* FeV(Np2O7)2 in P1: ML-r²SCAN+U stiffness matrix element C44 41.2 GPa